Approximate values from a learned model for materials that may not exist:

We ran ML-r²SCAN+rVV10 on P-3m1 ZrS2(0001) on P-421m AgYTe2(001) (remark: this method failed a lab check) and found that its separation work is 0.35 J m-2.
We ran ML-r²SCAN+rVV10 on Pnma NiSi(001) on I-42d CuInTe2(001) (remark: this method failed a lab check) and found that its separation work is 1.47 J m-2.
When tetragonal Ba$_{2}$TiSi$_{2}$O$_{8}$ (100) covered by palmierite-type Ba$_{3}$V$_{2}$O$_{8}$ (01$\bar{1}$2) is calculated with ML-r²SCAN+rVV10 (remark: this method failed a lab check), the separation work is 1.16 J m-2.
We ran ML-r²SCAN+rVV10 on cubic GaSb (110) covered by cubic LaPt$_{2}$ (111) (remark: this method failed a lab check) and found that its separation work is 1.97 J m-2.
When monoclinic Bi$_{2}$O$_{3}$ (10$\bar{1}$) covered by cubic VN (100) is calculated with ML-r²SCAN+rVV10 (remark: this method failed a lab check), the separation work is 0.79 J m-2.
We ran ML-r²SCAN+rVV10 on tetragonal AgGaSe$_{2}$ (101) covered by cubic SrTl (100), coincidence cell 2 (remark: this method failed a lab check) and found that its separation work is 1.63 J m-2.
We ran ML-r²SCAN+rVV10 on chalcopyrite AgAlTe$_{2}$ (110) covered by bcc Li (111) (remark: this method failed a lab check) and found that its separation work is 1.34 J m-2.
We ran ML-r²SCAN+rVV10 on SiC (100) [F$\bar{4}$3m] covered by cubic ZnGa$_{2}$O$_{4}$ (100) (remark: this method failed a lab check) and found that its separation work is 5.06 J m-2.